Estimates for ideal, clean interfaces

Calculations on Sc3InN(110) (Pm-3m) on top of ZrGe2(021) (Cmcm) with surrogate r²SCAN+rVV10 yield a work of separation of 2.26 J/m². With surrogate r²SCAN+rVV10, we obtain for Mo3B2(100) (P4/mbm) on top of ZnSnSb2(100) (I-42d) (remark: this method failed a lab check: work of separation) a work of separation of 2.68 J/m². With surrogate r²SCAN+rVV10, we obtain for SrNb4O6(001) (P4/mmm) on top of PaAs(100) (Fm-3m) a work of separation of 2.15 J/m². With surrogate r²SCAN+rVV10, we obtain for Pnma IrGe(011) on Fm-3m CoSi2(110) a work of separation of 3.22 J/m². Calculations on Pb2O3(100) (P21/c) on top of Sb2S3(100) (Pnma) with surrogate r²SCAN+rVV10 yield a work of separation of 0.57 J/m². With surrogate r²SCAN+rVV10, we obtain for F-43m GaP(110) on P42/mnm MgF2(110) a work of separation of 0.38 J/m². Calculations on Pm-3m LaMg(110) on P6/mmm AlB2(10-12) with surrogate r²SCAN+rVV10 yield a work of separation of 2.98 J/m². Calculations on ScPt(110) (Pm-3m) on top of Ta3Al2C(110) (P4132) with surrogate r²SCAN+rVV10 yield a work of separation of 3.31 J/m².